amorphous Si60Al30La10 oxynitride with 6% N by ML-DFT-r2SCAN (remark: a learned potential made the glass) => predicted bandgap with tail states 3.8 eV
amorphous La0.6Al0.4O1.5 on monolayer MoSe2 by ML-r2SCAN with hybrid band edges (remark: a learned potential made the glass; this method failed a lab check) => CBO (La0.6Al0.4O1.5 relative to MoSe2) 3.1 eV
BaSrPt4O10 (#4) by ML-G0W0 with spin-orbit coupling => predicted band gap 2.8 eV
Bi7As9O23 (#1) by ML-DFT-HSE06 => εs 18